# ML estimates for materials that may not exist (not calculations)

ML-DFT (r2SCAN) run on Au12RuZn3V4Mn2 (space group P-4, No. 81) finished: Drude plasma frequency = 3.1 eV
ML-r2SCAN+rVV10 run on CaHo8Ge3Te4 (space group R-3m, No. 166) finished: Drude plasma frequency = 3.0 eV
ML-DFT (r2SCAN) run on V6W3Mo (space group P21/m) finished: Drude plasma frequency = 5.0 eV
ML-DFT (r2SCAN) run on Mn2Ni5Ge (space group P4/mmm) finished: Drude plasma frequency = 4.5 eV
ML-DFT (r2SCAN) run on Si3Sn5Te7S2 (space group R-3m, No. 166) finished: Drude plasma frequency = 1.3 eV
ML-DFT (r2SCAN) run on Ca5Cu2Ni3As3N2 (space group P-31m) finished: Drude plasma frequency = 2.9 eV
ML-DFT (r2SCAN) run on Pd2Ir3AlMg6La2 (space group P4mm, No. 99) finished: Drude plasma frequency = 3.7 eV
ML-DFT (r2SCAN) run on Ni15GaCu4La5 (space group I4mm, No. 107) finished: Drude plasma frequency = 2.3 eV
ML-r2SCAN, from the Fermi surface run on Cu3SrP2 (space group C2/m, No. 12) finished: average Drude plasma frequency = 3.0 eV
ML-r2SCAN+rVV10 run on Y3HfSn5 (space group P63/mcm) finished: Drude plasma frequency = 3.2 eV
ML-DFT (r2SCAN) run on Y6Ga4Cu3Sn8Pd3 (space group Amm2) finished: Drude plasma frequency = 3.4 eV
ML-DFT (r2SCAN) run on AuRhMgY (space group F-43m, No. 216) finished: Drude plasma frequency = 6.2 eV
ML-DFT (r2SCAN) run on Mg3AlZn2 (space group Cmmm) finished: Drude plasma frequency = 8.6 eV
ML-DFT (r2SCAN) run on DyRu2Si2 (space group I4/mmm) finished: Drude plasma frequency = 4.8 eV
ML-r2SCAN+rVV10 run on Pt2Te3S (space group C2/m, No. 12) finished: Drude plasma frequency = 2.0 eV
ML-DFT (r2SCAN) run on TiZn3CuSi2Ni7 (space group I4/mmm, No. 139) finished: Drude plasma frequency = 4.2 eV